Compound & Space group & Method & Work function φ [eV] \\
\hline
K$_{2}$Os$_{3}$B$_{5}$(2 1 0) & C2, No. 5 & ML-DFT (r2SCAN) & 3.15 \\